Estimated by a model fitted to DFT

Q: What does ML-predicted r2SCAN+rVV10 give for tantalum nitride (10-10) [P-62m] grown on V2GaC(0001) [P63/mmc]?
A: The work of separation W_sep is 5.94 J m-2.